ML-r2SCAN with HSE06's shift predicts that amorphous aluminum hafnium zirconium oxynitride (Hf/(Al+Hf+Zr) = 0.36, Zr/(Al+Hf+Zr) = 0.22, N/(N+O) = 0.45) (remark: a learned potential made the glass; this method failed a lab check) has an estimated Tauc gap of 3.53 eV.